Machine-learning estimates, not calculations

estimated r²SCAN+rVV10 gives Fm-3m Yb(110)/P-31c Ti3O(10-10) a work of separation per unit area of 1.8 J/m2.
estimated r²SCAN+rVV10 gives Pm-3m Ni3Ge(100)/Im-3m Cr(100) a work of separation per unit area of 4.5 J/m2.
estimated r²SCAN+rVV10 predicts that Cmcm HfGe2(010)/Cmc21 Rb2S3(010) (remark: this method failed a lab check: work of separation) has a work of separation per unit area of 1.9 J/m2.
estimated r²SCAN+rVV10 gives P63/mmc La(0001)/Pnma CaSnO3(001) (remark: this method failed a lab check: work of separation) a work of separation per unit area of 3.6 J/m2.